Formula & Symmetry & Method & Elastic stiffness C66 [GPa] \\
\hline
NiMgAl2 & I-4m2 & ML-r²SCAN & 67.3 \\
RbYbBr3 & Pnma & ML-r2SCAN+rVV10 & 12.1 \\
monoclinic Nd2Ba2O5 & C2/m & ML-r²SCAN & 41.1 \\
monoclinic Zn4Au2Ni3 & C2/m & ML-r²SCAN & 72.4 \\
monoclinic Sn2Au3Pd4 & C2/m & ML-r²SCAN & 44.3 \\
Ba6Si4Ni3Ge2 & Cmmm & ML-r²SCAN & 21.7 \\
orthorhombic CdNa2F4 & Pnma & ML-r²SCAN & 24.0 \\
KFeP3O9 & P-1 & ML-r2SCAN+U & 28.8 \\
orthorhombic BeCuCsS2 & Cmme & ML-r²SCAN & 14.0 \\
monoclinic CoMnBa & P21/m & ML-r2SCAN+rVV10 & 14.0 \\
monoclinic Pt2Y2O5 & C2/m & ML-r²SCAN & 47.2 \\
monoclinic ordered NiGe0.75Si0.25 & Pm & ML-r²SCAN & 104.3 \\
monoclinic In3Rh2Mg2 & C2/m & ML-r²SCAN & 35.9 \\
N14H8O2 & P-1 & ML-r2SCAN+rVV10 & 11.3 \\
MgMnWO6 & P42nm & ML-r2SCAN+U & 217.4 \\
PbIn10N2H8Br2 & C2/m & ML-r2SCAN+rVV10 & 8.6 \\
monoclinic Pd3Sr2Ge2 & C2/m & ML-r²SCAN & 24.5 \\
triclinic C7H13FOPdS & P-1 & ML-r2SCAN+rVV10 & 6.7 \\
Ti6PtGa5 & Immm & ML-r²SCAN & 95.9 \\
orthorhombic Cr4Si3 & Cmcm & ML-r²SCAN & 114.3 \\
MgMnMo2O8 & C2/m & ML-r2SCAN+U & 32.2 \\
orthorhombic Sn8DyTb7Ge8 & Pnma & ML-r²SCAN & 52.8 \\
monoclinic V4MgO8 & Pm & ML-r2SCAN+U & 69.6 \\
tetragonal SnMg2Se4 & P-42m & ML-r2SCAN+rVV10 & 20.9 \\